Machine-learning estimates, not calculations

With ML-HSE06 hybrid DFT, we obtain for B on Ge's site next to Cl on Ge's site in diamond-cubic Ge in Fd-3m a complex binding energy for (B_Ge-Cl_Ge)× formed from B_Ge′ + Cl_Ge• (positive = bound) of 0.41 eV.
With ML-HSE06 hybrid DFT, we obtain for a N interstitial defect neighboring a Ni interstitial defect (N_i–Ni_i) in zinc-blende Si0.5Ge0.5 (alloy in an ordered configuration) a complex binding energy for neutral pair from neutral constituents (positive = bound) of 0.67 eV.
With ML-HSE06 hybrid DFT, we obtain for Ga-site Li neighboring Ga-site W (Li_Ga–W_Ga) in wurtzite GaN in P63mc, hexagonal a complex binding energy for p-type limit, E_F = E_v (positive = bound) of 1.2 eV.
Calculations on O-site N neighboring Hf-site Sc (N_O–Sc_Hf) in ferroelectric orthorhombic HfO2 with surrogate HSE06 hybrid DFT yield a complex binding energy for (N_O-Sc_Hf)× formed from N_O• + Sc_Hf′ (positive = bound) of 0.36 eV.
Calculations on Zr-site Zn neighboring a K interstitial defect (Zn_Zr–K_i) in ordered Hf0.5Zr0.5O2 in Pc, monoclinic (alloy in an ordered configuration) with ML-HSE06 hybrid DFT yield a complex binding energy for (Zn_Zr-K_i)× formed from Zn_Zr′ + K_i• (positive = bound) of 0.86 eV.
Calculations on Ga-site C neighboring Ga-site Mn (C_Ga–Mn_Ga) in beta-Ga2O3 in C2/m, monoclinic with surrogate HSE06 hybrid DFT yield a complex binding energy for (C_Ga-Mn_Ga)× formed from C_Ga• + Mn_Ga′ (positive = bound) of 0.69 eV.
Calculations on C-site Cu neighboring Si-site P (Cu_C–P_Si) in 4H-SiC in P63mc, hexagonal with estimated HSE06 hybrid DFT yield a complex binding energy for E_F = E_v + E_g/2 (positive = bound) of 1.59 eV.
Calculations on La-site B neighboring a Ni interstitial defect (B_La–Ni_i) in hexagonal La2O3 with ML-estimated HSE06 hybrid DFT yield a complex binding energy for (B_La-Ni_i)′′′′ formed from B_La′′ + Ni_i′′ (positive = bound) of 1.59 eV.
With surrogate HSE06 hybrid DFT, we obtain for a Ge substitutional neighboring a Sc substitutional (Ge_C–Sc_C) in C in Fd-3m, cubic a complex binding energy for (Ge_C-Sc_C)× formed from Ge_C× + Sc_C× (positive = bound) of -0.13 eV.
Calculations on Mg on Si's site next to Na on Si's site in HfSiO4 in I41/amd with ML-predicted HSE06 hybrid DFT yield a complex binding energy for (Mg_Si-Na_Si)•• formed from Mg_Si• + Na_Si• (positive = bound) of 1.5 eV.
With surrogate HSE06 hybrid DFT, we obtain for Te-site C neighboring Zn-site Si (C_Te–Si_Zn) in zinc-blende ZnTe a complex binding energy for n-type limit, E_F = E_c (positive = bound) of 0.43 eV.
With estimated HSE06 hybrid DFT, we obtain for O-site C neighboring Be-site Zn (C_O–Zn_Be) in wurtzite BeO in P63mc, hexagonal a complex binding energy for (C_O-Zn_Be)• formed from C_O• + Zn_Be× (positive = bound) of 1.06 eV.